Formula	Symmetry	Functional	Result
rhombohedral Ba2HfTa2O6(BO3)2	R-3	ML-HSE06	electronic permittivity 3.43
Ba3Al3P5	R-3c	ML-r2SCAN and r2SCAN+rVV10	electronic permittivity 7.28
rhombohedral K3AsO4	R3c	ML-r2SCAN	electronic permittivity 2.42
tetragonal RbLi2PSe4	I-42m	ML-r2SCAN	electronic permittivity by r2SCAN 4.42